Predictions of a model fitted to DFT for known or invented materials:

Formula, Functional, Remark, Formation energy E_f [eV/atom]
a-La-Pb-Hf-O (cation ratio La:Pb:Hf = 47:43:10), ML-r2SCAN+rVV10, a learned potential made the glass, -2.75